According to ML-r²SCAN, orthorhombic ThTeSe (space group Pnma, #62) has a formation energy of -1.79 eV per atom.
According to ML-r²SCAN, monoclinic MgAlSbTe(001) surface (space group P2/c, #13) has a surface energy per unit area of 0.37 J m⁻².